Estimates, from a fitted model

# ML-estimated fundamental band gap [eV]; ML-estimated enthalpy of formation ΔH_f [eV/atom]; ML-estimated Debye θ [kelvins]; ML-estimated melting point [K]; ML-estimated bulk modulus [GPa]
Ag2BeGeTe4 0.95 -0.17 187 956 44
NiAlSe2 1.14 -0.72 235 1271 56
Hg3Sn2Cs2S8 2.60 -0.67 147 923 20
CsBe0.95Mg0.05SbSe3 1.88 -0.83 155 935 19
AgCd2GaTe4 1.17 -0.39 168 1100 40
TaGdBa2O6 4.61 -3.45 388 2614 150
TiLi2SrSe4 1.85 -1.54 221 1234 33
Cu3SbP3O12 2.61 -1.84 417 1197 66
Sc2BaSiSe6 [P1] 1.83 -1.60 235 1492 44
Mg0.6Ni0.4O 3.91 -2.36 745 2395 170
TbSbO4 4.09 -2.68 422 2023 160
Sn0.95B0.05O2 3.90 -2.00 539 2019 210
Lu0.2Dy0.8VO4 3.65 -3.17 413 2018 130
Ba1.96Sr0.04NBr 1.89 -1.52 186 1381 40
TlCu3.6Ag0.4S3 1.11 -0.26 188 935 51
CuPtS3 0.80 -0.35 280 1066 80
SnNi2O4 2.93 -1.56 494 2086 190
Sb2PS4 2.02 -0.26 184 696 18
K3Hf0.3Nb1.7AsSe11 1.46 -0.81 173 925 20
HgKAsSe3 1.87 -0.53 142 726 19
Be2NCl 5.40 -1.44 661 1545 73
Mg0.95Fe0.05O 4.87 -3.02 897 2548 170
Ba3CoAsO6 2.50 -2.46 295 1561 72
P3.6Sb0.4N5 3.44 -0.25 549 1133 80
SbI 0.94 -0.20 125 594 17
Sr3Bi2TeO9 2.56 -2.12 330 1601 110
BaIn5CsO9 2.99 -2.04 325 1823 110
GdZnSbO [P4/nmm] 1.03 -1.80 242 1641 72
As2PO2 2.61 -0.98 223 709 19
Te0.7Ti0.3O2 3.46 -1.77 325 1121 38
Sr4Ge3S9Cl2 2.92 -1.57 256 1231 37
Ga4ZnSb4S 0.91 -0.32 269 1075 60